(331)-oriented PuTiTe2S2 surface (Fd-3m, no. 227)
functional: ML-DFT-r2SCAN
specific surface energy: 0.31 J/m2

BaHf0.5Ge0.5O3/LaYO3 heterojunction, (001) orientation, at the in-plane lattice constant of PrScO3
functional: an ML model of a dielectric-dependent hybrid + spin-orbit coupling
remark: this method failed a lab check
conduction band discontinuity ΔEc (positive if higher in the second layer): 0.94 eV

AlAs/GaP heterojunction, (001) orientation, at the in-plane lattice constant of In0.875Ga0.125P
functional: ML-HSE06 + spin-orbit coupling
remark: this method failed a lab check
conduction band discontinuity ΔEc (positive if higher in the second layer): -0.20 eV

a-SiO2/a-HfO2 (oxide layer: 50% Ge + 50% Li)
functional: ML-DFT-r2SCAN
remark: a learned potential made the glass; this method failed a lab check; the HfO2 is largely crystalline
Vth shift: -0.546 V